Estimated by a model fitted to DFT

| Compound | Method | Remark | Ideal work of separation [J m-2] |
|---|---|---|---|
| Ba(110) on top of NaTaO₃(001) | ML-estimated r²SCAN+rVV10 | this method failed a lab check: a work of adhesion's change between two substrates | 1.2 |
| rhombohedral Ti₂O₃(0001) on a rhombohedral InF₃(0001) substrate | ML-estimated r²SCAN+rVV10 | this method failed a lab check: work of separation | 2.7 |